Within ML-HSE06 + SOC, the GaAs$_{0.375}$Sb$_{0.625}$/In$_{0.5}$Al$_{0.5}$As heterojunction, pseudomorphic on InP(110) (remark: this method failed a lab check) is found to have a conduction-band edge of In$_{0.5}$Al$_{0.5}$As above that of GaAs$_{0.375}$Sb$_{0.625}$ of -0.08 eV.

the ZnS$_{0.4375}$Te$_{0.5625}$/In$_{0.125}$Ga$_{0.875}$As heterojunction, pseudomorphic on GaAs(110) was studied in ML-HSE06 + SOC (remark: this method failed a lab check), where its conduction-band edge of In$_{0.125}$Ga$_{0.875}$As above that of ZnS$_{0.4375}$Te$_{0.5625}$ equals -0.56 eV.

Within ML-HSE06 + SOC, the Mg$_{0.1875}$Cd$_{0.125}$Zn$_{0.6875}$O/Al$_{0.9375}$Ga$_{0.0625}$N heterojunction, pseudomorphic on Cd$_{0.1875}$Zn$_{0.8125}$O(0001) (remark: this method failed a lab check) is found to have a conduction-band edge of Al$_{0.9375}$Ga$_{0.0625}$N above that of Mg$_{0.1875}$Cd$_{0.125}$Zn$_{0.6875}$O of 1.46 eV.

the Al$_{0.25}$Ga$_{0.75}$As$_{0.9375}$P$_{0.0625}$/Ge$_{0.96875}$Sn$_{0.03125}$ heterojunction, pseudomorphic on Si(001) was studied in ML-HSE06 + SOC (remark: this method failed a lab check), where its conduction-band edge of Ge$_{0.96875}$Sn$_{0.03125}$ above that of Al$_{0.25}$Ga$_{0.75}$As$_{0.9375}$P$_{0.0625}$ equals -0.08 eV.

Within ML-HSE06 + SOC, Al0.5625Ga0.4375As0.8125P0.1875/In0.5Ga0.5As0.1875P0.8125 on In0.3125Al0.6875P(110) (remark: this method failed a lab check) is found to have a conduction-band edge of In$_{0.5}$Ga$_{0.5}$As$_{0.1875}$P$_{0.8125}$ above that of Al$_{0.5625}$Ga$_{0.4375}$As$_{0.8125}$P$_{0.1875}$ of -0.08 eV.

the MgTe/HgTe heterojunction, pseudomorphic on CdTe(001) was studied in ML-HSE06 + SOC (remark: this method failed a lab check), where its conduction-band edge of HgTe above that of MgTe equals -1.58 eV.

the In$_{0.9375}$Ga$_{0.0625}$As/CdS$_{0.75}$Te$_{0.25}$ heterojunction, pseudomorphic on InP(110) was studied in ML-HSE06 + SOC (remark: this method failed a lab check), where its conduction-band edge of CdS$_{0.75}$Te$_{0.25}$ above that of In$_{0.9375}$Ga$_{0.0625}$As equals 0.24 eV.

the In$_{0.1875}$Al$_{0.75}$Ga$_{0.0625}$As/Al$_{0.125}$Ga$_{0.875}$Sb heterojunction, pseudomorphic on In$_{0.5}$Al$_{0.5}$As(001) was studied in ML-HSE06 + SOC (remark: this method failed a lab check), where its conduction-band edge of Al$_{0.125}$Ga$_{0.875}$Sb above that of In$_{0.1875}$Al$_{0.75}$Ga$_{0.0625}$As equals 0.15 eV.

the In$_{0.375}$Al$_{0.625}$As$_{0.3125}$Sb$_{0.6875}$/In$_{0.3125}$Al$_{0.5}$Ga$_{0.1875}$P heterojunction, pseudomorphic on InAs(001) was studied in ML-HSE06 + SOC (remark: this method failed a lab check), where its conduction-band edge of In$_{0.3125}$Al$_{0.5}$Ga$_{0.1875}$P above that of In$_{0.375}$Al$_{0.625}$As$_{0.3125}$Sb$_{0.6875}$ equals -0.54 eV.

the Al$_{0.1875}$Ga$_{0.8125}$As$_{0.6875}$Sb$_{0.3125}$/In$_{0.0625}$Ga$_{0.9375}$As$_{0.375}$Sb$_{0.625}$ heterojunction, pseudomorphic on GaSb(001) was studied in ML-HSE06 + SOC (remark: this method failed a lab check), where its conduction-band edge of In$_{0.0625}$Ga$_{0.9375}$As$_{0.375}$Sb$_{0.625}$ above that of Al$_{0.1875}$Ga$_{0.8125}$As$_{0.6875}$Sb$_{0.3125}$ equals 0.02 eV.

Within ML-HSE06 + SOC, the In$_{0.5625}$Ga$_{0.4375}$As$_{0.9375}$P$_{0.0625}$/GaP$_{0.375}$Sb$_{0.625}$ heterojunction, pseudomorphic on GaAs(001) (remark: this method failed a lab check) is found to have a conduction-band edge of GaP$_{0.375}$Sb$_{0.625}$ above that of In$_{0.5625}$Ga$_{0.4375}$As$_{0.9375}$P$_{0.0625}$ of 0.64 eV.

the In$_{0.125}$Ga$_{0.875}$As/GaP$_{0.5625}$Sb$_{0.4375}$ heterojunction, pseudomorphic on GaAs(110) was studied in ML-HSE06 + SOC (remark: this method failed a lab check), where its conduction-band edge of GaP$_{0.5625}$Sb$_{0.4375}$ above that of In$_{0.125}$Ga$_{0.875}$As equals 0.34 eV.

Within ML-HSE06 + SOC, In0.3125Ga0.6875As/In0.375Al0.625As0.875Sb0.125 on InP(001) (remark: this method failed a lab check) is found to have a conduction-band edge of In$_{0.375}$Al$_{0.625}$As$_{0.875}$Sb$_{0.125}$ above that of In$_{0.3125}$Ga$_{0.6875}$As of 0.63 eV.

Within ML-HSE06 + SOC, the Si$_{0.0625}$Ge$_{0.9375}$/Si heterojunction, pseudomorphic on Ge(001) (remark: this method failed a lab check) is found to have a conduction-band edge of Si above that of Si$_{0.0625}$Ge$_{0.9375}$ of -0.79 eV.

the InP/Hg$_{0.4375}$Mg$_{0.5625}$Se$_{0.8125}$Te$_{0.1875}$ heterojunction, pseudomorphic on InP(001) was studied in ML-HSE06 + SOC (remark: this method failed a lab check), where its conduction-band edge of Hg$_{0.4375}$Mg$_{0.5625}$Se$_{0.8125}$Te$_{0.1875}$ above that of InP equals -0.19 eV.

the In$_{0.125}$Al$_{0.75}$Ga$_{0.125}$N/Al$_{0.3125}$Ga$_{0.6875}$N heterojunction, pseudomorphic on AlN(0001) was studied in ML-HSE06 + SOC (remark: this method failed a lab check), where its conduction-band edge of Al$_{0.3125}$Ga$_{0.6875}$N above that of In$_{0.125}$Al$_{0.75}$Ga$_{0.125}$N equals -0.05 eV.

the In$_{0.8125}$Al$_{0.1875}$Sb/Zn$_{0.1875}$Cd$_{0.8125}$Te heterojunction, pseudomorphic on InSb(001) was studied in ML-HSE06 + SOC (remark: this method failed a lab check), where its conduction-band edge of Zn$_{0.1875}$Cd$_{0.8125}$Te above that of In$_{0.8125}$Al$_{0.1875}$Sb equals 0.31 eV.

ZnS0.6875Se0.3125/AlP on AlP(001) was studied in ML-HSE06 + SOC (remark: this method failed a lab check), where its conduction-band edge of AlP above that of ZnS$_{0.6875}$Se$_{0.3125}$ equals -0.37 eV.

Within ML-HSE06 + SOC, the GaAs$_{0.6875}$P$_{0.3125}$/GaSb$_{0.125}$P$_{0.875}$ heterojunction, pseudomorphic on GaAs$_{0.1875}$P$_{0.8125}$(001) (remark: this method failed a lab check) is found to have a conduction-band edge of GaSb$_{0.125}$P$_{0.875}$ above that of GaAs$_{0.6875}$P$_{0.3125}$ of -0.07 eV.

Within ML-HSE06 + SOC, the In$_{0.25}$Ga$_{0.75}$As$_{0.75}$Sb$_{0.25}$/Al$_{0.6875}$Ga$_{0.3125}$As$_{0.5625}$Sb$_{0.4375}$ heterojunction, pseudomorphic on GaAs(001) (remark: this method failed a lab check) is found to have a conduction-band edge of Al$_{0.6875}$Ga$_{0.3125}$As$_{0.5625}$Sb$_{0.4375}$ above that of In$_{0.25}$Ga$_{0.75}$As$_{0.75}$Sb$_{0.25}$ of 0.33 eV.

Within ML-HSE06 + SOC, the GaAs$_{0.0625}$Sb$_{0.9375}$/AlAs$_{0.3125}$Sb$_{0.6875}$ heterojunction, pseudomorphic on AlSb(001) (remark: this method failed a lab check) is found to have a conduction-band edge of AlAs$_{0.3125}$Sb$_{0.6875}$ above that of GaAs$_{0.0625}$Sb$_{0.9375}$ of 0.38 eV.

the ZnS$_{0.125}$Se$_{0.875}$/In$_{0.1875}$Ga$_{0.8125}$As$_{0.4375}$P$_{0.5625}$ heterojunction, pseudomorphic on GaAs(001) was studied in ML-HSE06 + SOC (remark: this method failed a lab check), where its conduction-band edge of In$_{0.1875}$Ga$_{0.8125}$As$_{0.4375}$P$_{0.5625}$ above that of ZnS$_{0.125}$Se$_{0.875}$ equals 0.00 eV.

the AlAs$_{0.625}$P$_{0.375}$/ZnSe heterojunction, pseudomorphic on GaAs(001) was studied in ML-HSE06 + SOC (remark: this method failed a lab check), where its conduction-band edge of ZnSe above that of AlAs$_{0.625}$P$_{0.375}$ equals 0.04 eV.

Within ML-HSE06 + SOC, the InAs$_{0.6875}$P$_{0.3125}$/Al$_{0.75}$Ga$_{0.25}$Sb heterojunction, pseudomorphic on InAs(001) (remark: this method failed a lab check) is found to have a conduction-band edge of Al$_{0.75}$Ga$_{0.25}$Sb above that of InAs$_{0.6875}$P$_{0.3125}$ of 1.22 eV.